Output of a DFT surrogate for known or invented materials (not simulated directly).

We ran ML-r2SCAN on Ti12Sb28Se60 glass (remark: a learned potential made the glass) and found that its ε(0) is 25.9.